Estimated by a model fitted to DFT

formula & functional & remark & result \\
\hline
Si(110) [Fd$\bar{3}$m] with a CoAl(110) [Pm$\bar{3}$m] overlayer & estimated r2SCAN+rVV10 & this method failed a lab check: work of separation & work per unit area to separate the interface into two free surfaces 3.31 J m⁻² \\
Sr(111) bonded to LaScO$_3$(100) (orthorhombic perovskite structure) & estimated r2SCAN+rVV10 & this method failed a lab check: a work of adhesion's change between two substrates & reversible work per unit area to separate the interface into two free surfaces 0.84 J m⁻² \\
Nb$_3$Te$_4$(10$\bar{1}$0) [P6$_3$/m] with a V$_3$Sb(100) [Pm$\bar{3}$n] overlayer & estimated r2SCAN+rVV10 & - & work per unit area to separate the interface into two free surfaces 1.99 J m⁻² \\
ZrO$_2$(110) [Pca2$_1$] with a Zr(10$\bar{1}$0) [P6$_3$/mmc] overlayer & estimated r2SCAN+rVV10 & this method failed a lab check: work of separation & work per unit area to separate the interface into two free surfaces 3.2 J m⁻² \\
CuAlO$_2$(01$\bar{1}$2) [R$\bar{3}$m] with a CaS(100) [Fm$\bar{3}$m] overlayer & estimated r2SCAN+rVV10 & - & work per unit area to separate the interface into two free surfaces 0.57 J m⁻² \\
Cu(111) bonded to YVO$_4$(100) (zircon structure) & estimated r2SCAN+rVV10 & this method failed a lab check: a work of adhesion's change between two substrates & reversible work per unit area to separate the interface into two free surfaces 0.74 J m⁻² \\
CaSnO$_3$(01$\bar{1}$2) [R$\bar{3}$] with a ZnCN$_2$(110) [I$\bar{4}$2d] overlayer & estimated r2SCAN+rVV10 & - & work per unit area to separate the interface into two free surfaces 0.79 J m⁻² \\
CdS(110) [F$\bar{4}$3m] with a SrCl$_2$(110) [Fm$\bar{3}$m] overlayer & estimated r2SCAN+rVV10 & - & work per unit area to separate the interface into two free surfaces 0.44 J m⁻² \\